Surrogate-model predictions

Within surrogate r2SCAN+rVV10, cubic LiTl(110) covered by cubic NiMnSb(110) is found to have an interfacial work of separation of 1.57 J/m².
Within surrogate r2SCAN+rVV10, I4/mmm TiGa3(112) on Pnma YAlO3(001) (remark: this method failed a lab check: work of separation) is found to have an interfacial work of separation of 1.28 J/m².
hexagonal AgCoO2(0001) covered by cubic YPt3(111) was studied in surrogate r2SCAN+rVV10 (remark: this method failed a lab check: work of separation), where its interfacial work of separation equals 2.83 J/m².
tetragonal Ag2BaGeS4(001) covered by cubic Nb(110) was studied in surrogate r2SCAN+rVV10 (remark: this method failed a lab check: work of separation), where its interfacial work of separation equals 2.46 J/m².
Within surrogate r2SCAN+rVV10, trigonal MgBr2(0001) covered by orthorhombic Hf3AlN(001) (remark: this method failed a lab check: work of separation) is found to have an interfacial work of separation of 0.44 J/m².
R-3 CaSnF6(11-20) on P-3m1 Tm2O2S(01-11) was studied in surrogate r2SCAN+rVV10, where its interfacial work of separation equals 0.74 J/m².
Within surrogate r2SCAN+rVV10, the Ce(111)/BaWO4(001) interface (remark: this method failed a lab check: a work of adhesion's change between two substrates) is found to have an interfacial work of separation of 1.17 J/m².
Al(001) on SnO2(110) (rutile structure) was studied in surrogate r2SCAN+rVV10 (remark: this method failed a lab check: a work of adhesion's change between two substrates), where its interfacial work of separation equals 2.02 J/m².